ML-DFT (r2SCAN) predicts that Ni$_4$TaV (P4/mmm, no. 123) has a Θ$_D$ of 410 K.
ML-DFT (r2SCAN) gives the (111) surface plane of B$_{12}$Cs$_2$H$_{12}$ (Fm$\bar{3}$, no. 202) an estimated E$_g$,surf of 5.81 eV.
ML-DFT (r2SCAN) predicts that YMg2GeSi (I4mm) has a Re(ε) at 633 nm of 1.4.
ML-DFT (r2SCAN) predicts that Ga$_2$GdNdO$_6$ (P$\bar{1}$, no. 2) (for T = 300 K) has a median lifetime of heat-carrying phonons of 13.8 ps.
ML-HSEsol predicts that AgAsIn$_2$Se$_2$ (I$\bar{4}$m2, no. 119) has an estimated minimum direct band gap of 0.57 eV.
ML-DFT (r2SCAN) predicts that PdRh$_2$Sc$_4$ (R$\bar{3}$m, no. 166) has a C$_{abs}$/V of a small sphere in water (400–700 nm) of 19.9 μm²/μm³.
ML-r²SCAN+rVV10 predicts that AgBaS$_3$Sc (Cmcm, no. 63) (for T = 300 K) has a median lifetime of heat-carrying phonons of 6.5 ps.
ML-r²SCAN+rVV10 gives Sn8H10Cd2N4O10S (P-1) an elastic modulus c$_{13}$ of 18 GPa.
ML-DFT (r2SCAN) gives CoCr$_3$V$_3$ (Cmcm, no. 63) a FM stabilisation energy against the most favourable competing order of -130 meV per magnetic atom.
ML-DFT (r2SCAN) predicts that Ca$_2$In$_2$Zn (C2/m, no. 12) has a lateral contraction ratio ν of 0.263.
ML-DFT (r2SCAN) gives CaMnGe11 (C2/m) a largest magnetic moment from the spin density integrated over an atomic sphere of 3.21 Bohr magnetons.
ML-DFT (r2SCAN) gives AsHfNi (Pnma, no. 62) a ZPE of 29.8 meV atom⁻¹.